{"compound": "Ba3PtAg2", "space_group": "P2/m, monoclinic", "method": "ML-r²SCAN", "imaginary dielectric function ε_2 (interband only) at 1 eV": 18.0}
{"compound": "NiSeSb", "space_group": "F-43m", "method": "ML-r²SCAN", "imaginary dielectric function ε_2 (interband only) at 1 eV": 16.8}